Estimated by a model fitted to DFT

[ML-HSE06] c-Si, complex of Ag replacing a Si atom and Te at a Si site: binding energy for Ag_Si(0) + Te_Si(+1) → Ag_Si–Te_Si(+1) = 1.68 eV